None of the values below was calculated or measured; each is a machine-learned estimate of what the named method would yield. Some random noise has been added.

The overall cluster binding energy (all species neutral, positive when more stable than the fully separated parts) obtained with ML-HSE for a monovacancy with three Al and one Zn substituted in its first shell in diamond cubic Si (Fd-3m) is 4.9 eV.
Applied to interstitial Ru attached to the vacancy-centred Si3V cluster in diamond-cubic germanium (Fd-3m), ML-HSE gives the interstitial detachment energy (cost of moving the added interstitial far from the cluster, all species neutral) as about 4.62 eV.
For the trap binding energy (last interstitial only, all species neutral, positive if trapped) for an interstitial Ta atom trapped by the vacancy-dopant cluster SV in diamond cubic Si (#227), the ML-HSE value is 3.19 eV.
Here the association energy (neutral pair from neutral constituents, energy cost of separating the pair) for La on Si's site next to Y on Ge's site in zinc-blende SiGe (F-43m, an ordered alloy) is given by ML-HSE as about 3.01 eV.
For the pair binding energy (energy cost of separating the pair) for neutral defects for Ag on Ge's site next to O on Si's site in zinc-blende SiGe (F-43m, an ordered alloy), the ML-HSE value is 1.9 eV.
Checked the ML-HSE stepwise interstitial binding energy for an interstitial Zr atom held at the vacancy-centred Be3V cluster in Ge (remark: all defects neutral) and got about 2.24 eV.
In the ML-HSE description of the (Sb_Ge–Coᵢ) defect complex in zinc-blende SiGe (alloy with ordered site occupancy), the Eb (positive means attraction) for neutral pair from neutral constituents is about 0.7 eV.
With ML-HSE, the E_bind for neutral pair from neutral constituents (isolated defects minus complex) for a vacancy of Si next to interstitial W in diamond cubic Si (Fd-3m) is about 2.7 eV.
The ML-HSE data give the Eb (positive means attraction) for neutral defects for Ag on Ge's site next to H on Ge's site in diamond-cubic Ge (Fd-3m) as 1.55 eV.
Modelling the Au<sub>Si</sub>-C<sub>Si</sub> associate in Si-I with ML-HSE, one finds that the binding energy of the complex (positive = bound) for neutral pair from neutral constituents is 0.10 eV.
Note that the ML-HSE binding energy E$_{b}$ (neutral pair from neutral constituents, positive means attraction) for Bi on Si's site next to Cu on Ge's site in zinc-blende SiGe (F-43m, an ordered alloy) is 1.46 eV.
Note that the ML-HSE capture energy (drop in energy on adding one neutral interstitial to the neutral cluster) for one Au atom in an interstitial position attached to a cluster of two C substituted next to a vacancy in Ge (germanium) is 4.4 eV.
Here the binding energy (positive if they attract) (between neutral defects) for Y_Ge–Cu_Ge in diamond-cubic germanium (Fd-3m) is given by ML-HSE as about 1.78 eV.
